La$_{4}$GePSe$_{2}$ [P2/m] by ML-r2SCAN+rVV10 => K$_{0}$ 70 GPa
KNaO$_{2}$H$_{2}$ [I4/mcm] by ML-DFT-r2SCAN => ΔH$_{f}$ -1.42 eV atom⁻¹
Si$_{0.93}$Sc$_{0.07}$O$_{1.55}$N$_{0.27}$ glass by ML-DFT-r2SCAN (remark: a learned potential made the glass) => ΔE$_{f}$ -2.62 eV atom⁻¹
V$_{2}$NSe$_{2}$ [P-3m1], (0001) surface plane by ML-r2SCAN+D4 => surface energy γ 0.14 J m-2
Cu$_{6}$Al$_{2}$HfGeS$_{10}$ [Pm] by ML-DFT-HSE06 => ε$_{inf}$ 6.40
BiGa$_{7}$In$_{6}$P$_{14}$ [R3], In monovacancy (V$_{In}$) by ML-DFT-HSE06 (remark: further charges may be stable) => (+1/0) CTL above the VBM 0.39 eV
V$_{2}$CuO$_{6}$ [P-1], (0 1 -1) surface plane by ML-r2SCAN+U+rVV10 => ionization energy 8.16 eV
Ga$_{20}$As$_{3}$Sb$_{12}$S$_{65}$ glass (at.%) by ML-DFT-HSE06 (remark: a learned potential made the glass) => predicted band gap (tail states excluded) 2.32 eV
MgCaBaF$_{6}$ [P-31c] by ML-r2SCAN+U => predicted band-gap energy 7.35 eV
Cu$_{6}$Si$_{4}$Hg$_{3}$Te$_{9}$Se$_{4}$ [Cm], U on the Hg site (U$_{Hg}$) by ML-DFT-HSE06 (remark: further charges may be stable) => (+1/0) CTL above the VBM 0.64 eV
In$_{2}$FeTe$_{3}$S [R-3m] by ML-r2SCAN+rVV10 => predicted band-gap energy 0.16 eV
Mo$_{6}$TaCoSe$_{16}$ [Amm2], (1 0 0) surface plane by ML-r2SCAN+rVV10 => surface energy γ 0.21 J m-2
Al$_{2}$O$_{3}$–SiO$_{2}$–Ta$_{2}$O$_{5}$ glass (27.8 mol% Al$_{2}$O$_{3}$, 49.6 mol% SiO$_{2}$, 22.6 mol% Ta$_{2}$O$_{5}$) by ML-DFT-HSE06 (remark: a learned potential made the glass) => predicted band gap including tail states 4.93 eV
La in hcp Co at 900 K by ML-DFT-r2SCAN => Gibbs free energy of grain boundary segregation -1.79 eV
β-Al$_{0.75}$In$_{0.5}$Ga$_{0.75}$O$_{3}$/β-AlGaO$_{3}$ heterojunction, coherently strained to (010)-oriented β-Ga$_{2}$O$_{3}$ by an ML model of a dielectric-dependent hybrid + SOC (remark: this method failed a lab check) => valence band step from β-AlGaO$_{3}$ to β-Al$_{0.75}$In$_{0.5}$Ga$_{0.75}$O$_{3}$ 0.05 eV
P63/mmc Ti(0001) on R-3m KErS2(0001) by ML-r2SCAN+rVV10 with HSE06 band edges (remark: this method failed a lab check; 4f levels left out) => n-SBH 2.99 eV
In$_{0.1875}$Al$_{0.625}$Ga$_{0.1875}$N/GaN heterojunction, coherently strained to (10−10)-oriented Mg$_{0.1875}$Zn$_{0.8125}$O by ML-HSE06 + SOC (remark: this method failed a lab check) => valence band step from GaN to In$_{0.1875}$Al$_{0.625}$Ga$_{0.1875}$N -0.29 eV
Fm-3m ZrN(100) covered by Fm-3m CaS(100) by ML-r2SCAN+rVV10 (remark: this method failed a lab check) => ideal work of separation (W$_{sep}$) 0.84 J m-2
CdTe(110)/VSi$_{2}$ interface by ML-DFT-r2SCAN => interface energy 1.67 J m-2
Pm-3m PbTiO$_{3}$(100)/I-42m Cu$_{2}$CdGeSe$_{4}$(001) heterojunction by ML-r2SCAN+rVV10 with HSE06 band edges => valence band step from Cu$_{2}$CdGeSe$_{4}$ to PbTiO$_{3}$ -1.02 eV
AlB$_{4}$O$_{6}$N [F-43m] by ML-DFT-HSE06 => predicted band-gap energy 7.62 eV
R-3m PdCoO$_{2}$(0001) on P6$_{3}$/mmc InGaO$_{3}$(10-12) by ML-r2SCAN+rVV10 with HSE06 band edges (remark: this method failed a lab check) => n-SBH 0.36 eV
ZnGa22SnO32 [P-42m] by ML-r2SCAN+rVV10 => shear modulus G 58 GPa
As₄ErSbY₄ [I4/m] by ML-DFT-r2SCAN (remark: 4f levels left out) => predicted band-gap energy 0.00 eV